Compound; Space group; Theory; Remark; Highest phonon wavenumber at q = 0 (without LO–TO splitting) [1/cm]
AsCsO3Sr; P3, trigonal; ML-HSE06 hybrid DFT; without LO-TO splitting; 781